These notes report only estimates from a machine-learned model of what the named methods would give, not calculations or measurements. Some random noise has been added.

Property: neutral binding energy (referenced to the two isolated neutral defects, positive if pairing is favoured); system: Si (Fd-3m) with the Pt interstitial sitting right next to a substitutional Cd atom; ML-predicted HSE06 value: about 1.45 eV.
ML-predicted HSE06 | an interstitial Ru atom attached to a complex of one vacancy and one As on adjoining lattice sites in Si | sequential binding energy (energy with which the preformed neutral cluster holds one further neutral interstitial) | about 4.1 eV
For the Pt interstitial at the junction of PdGa5 and Si(001) (remark: an idealized interface), the solute segregation energy (energy with the dopant at its preferred interface site less that with it in the semiconductor) expected from ML-predicted r2SCAN is -3.08 eV.
In the case of an interface between Ta5Si3 and Ge(001) containing H at an interstitial site (remark: an idealized interface), the interface segregation energy (lowest-energy interface site minus semiconductor bulk site) from ML-predicted r2SCAN is -1.4 eV.
ML-predicted HSE06 neutral binding energy (referenced to the two isolated neutral defects, positive if pairing is favoured) for a single Ni interstitial in the first coordination shell of the Ag interstitial in MgO (Fm-3m): 2.0 eV.
